| Crystal | Theory | Remark | Formation energy per atom [eV atom⁻¹] |
|---|---|---|---|
| SiMgON glass (25.8 at.% Si, 12.2 at.% Mg, 58.3 at.% O and 3.7 at.% N) | ML-DFT-r2SCAN | a learned potential made the glass | -2.8 |
| SiLaYON glass (18.6 at.% Si, 15.9 at.% La, 4.3 at.% Y, 48.3 at.% O and 12.8 at.% N) | ML-DFT-r2SCAN | a learned potential made the glass | -3.0 |
| LaSiON glass (21 at.% La, 18.6 at.% Si, 44.1 at.% O and 16.3 at.% N) | ML-DFT-r2SCAN | a learned potential made the glass | -2.8 |
| MgAlON glass (32.3 at.% Mg, 18.2 at.% Al, 29.7 at.% O and 19.8 at.% N) | ML-DFT-r2SCAN | a learned potential made the glass | -2.1 |
| Ga–Ge–Sb–Se glass (4 at.% Ga, 7 at.% Ge, 6 at.% Sb and 83 at.% Se) | ML-r²SCAN+D3 | a learned potential made the glass | -0.1 |
| amorphous Ge20Te80 | ML-r²SCAN+D3 | a learned potential made the glass | 0.1 |
| amorphous Ge8Sb6As72Se14 | ML-r²SCAN+D3 | a learned potential made the glass | 0.0 |
| SiYAlON glass (22.7 at.% Si, 12.4 at.% Y, 4.8 at.% Al, 37.9 at.% O and 22.2 at.% N) | ML-DFT-r2SCAN | a learned potential made the glass | -2.5 |
| aluminum strontium gallium oxide glass (Sr/(Al+Sr+Ga) = 0.24, Ga/(Al+Sr+Ga) = 0.07) | ML-DFT-r2SCAN | a learned potential made the glass | -3.1 |
| LaSiMgON glass (19.5 at.% La, 16.6 at.% Si, 6.4 at.% Mg, 35.1 at.% O and 22.4 at.% N) | ML-DFT-r2SCAN | a learned potential made the glass | -2.5 |
| Ga–Ge–Te–S glass (10 at.% Ga, 12 at.% Ge, 59 at.% Te and 19 at.% S) | ML-r²SCAN+D3 | a learned potential made the glass | -0.1 |
| amorphous Ge11Y25S64 | ML-r²SCAN+D3 | a learned potential made the glass | -1.4 |